Properties predicted by machine learning for real and hypothetical materials.

## Ni(C2H8N2)(C2O4) [C2/m, no. 12], (010) slab
ML-r²SCAN+rVV10 results
ionization potential: 5.37 eV

## O6RhSr3Tl [R-3c, no. 167]
ML-r2SCAN meta-GGA results
static permittivity: 14.5

## Hf3Ga9Fe6Co37 [P4/mmm], (114) surface
ML-RPBE results
adsorption energy of OOH by RPBE: 2.52 eV

## PbCd(LaO3)2 [Cc]
ML-r2SCAN meta-GGA results
hole mass: 2.16 m_e

## AlF6NaPd [P-31c, no. 163]
ML-r²SCAN and HSE06 results
static permittivity: 5.15

## film of Pt(111) on Si2N2O(110) (sinoite structure)
ML-r²SCAN+rVV10 with HSE06 band edges results
electron barrier: 4.70 eV

## Co2Si (dicobalt silicide) [Pnnm, no. 58], (101) slab
ML-RPBE results
work function: 4.63 eV

## single-layer WS2 in contact with NiTe2
ML-r²SCAN+rVV10 with HSE06 band edges results
remark: this method failed a lab check
electron barrier: 0.84 eV